Estimates, from a fitted model

For each compound: ML-estimated melting point [kelvins]; ML-estimated room-temperature thermal conductivity [W/(m K)]; ML-estimated enthalpy of formation ΔH_f [eV/atom]; ML-estimated bulk modulus B [GPa]; ML-estimated polycrystalline shear modulus [GPa]
OCl is 160 2.28 -0.15 6.7 4.23
AgCu2Sm is 1100 24.4 -0.19 80 27.5
Au13K is 1300 88 -0.04 134 29.5
PCl5 is 250 1.23 -0.75 7.5 4.45
Ni2Na7 is 530 45.1 0.11 13.2 4.93
Cu4RuLu is 1400 19.7 -0.16 145 53
GdSb2 is 1500 8.0 -0.86 59 30.5
Rb5Te2Cl is 1000 0.86 -1.43 14.2 6.9